Surrogate-model predictions

| formula | space group | case | method | remark | result |
|---|---|---|---|---|---|
| c-In₂O₃ | - | Fe-Ti pair (Fe_In–Ti_In) | estimated HSE06 | - | binding energy (positive if they attract) (Fe_In(0) + Ti_In(+1) → Fe_In–Ti_In(+1)) 0.05 eV |
| YF3 | Pnma | Cu migration by the interstitial mechanism, orthorhombic, charge +1 | ML-predicted HSE06 | - | migration barrier 1.12 eV |
| c-BN | - | Sb-W pair (Sb_B–W_B) | ML-HSE06 | - | binding energy (positive if they attract) (Sb_B(0) + W_B(+1) → Sb_B–W_B(+1)) 1.11 eV |
| rutile TiO₂ | #136 | vacancy-Li pair (V_O–Liᵢ) | ML-predicted HSE06 | - | binding energy (positive if they attract) (v_O(0) + Li_i(+1) → v_O–Li_i(+1)) 0.21 eV |
| Si₂N₂O | #36 | B-Cl pair (B_Si–Cl_N) | surrogate HSE06 | - | binding energy (positive if they attract) (between neutral defects) 4.27 eV |
| sphalerite ZnSe | - | Mn-Sn pair (Mn_Zn–Sn_Zn) | ML-estimated HSE06 | shallow levels aren't counted | transition level above valence band (+1/0) 1.89 eV |
| rutile GeO₂ | #136 | Be-Be pair (Be_Ge–Beᵢ) | ML-HSE06 | shallow levels aren't counted | transition level above valence band (+1/0) 0.38 eV |
| monoclinic ZrO₂ | #14 | Ga-Mn pair (Ga_Zr–Mnᵢ) | ML-predicted HSE06 | - | binding energy (positive if they attract) (Ga_Zr(-1) + Mn_i(-1) → Ga_Zr–Mn_i(-2)) 0.45 eV |